ML-r2SCAN+rVV10 predicts that I2GeCl2 (P-3m1) has a density of 3.65 g cm⁻³. ML-r²SCAN predicts that Ru2HfGa (P4/mmm) has a density of 12.4 g cm⁻³.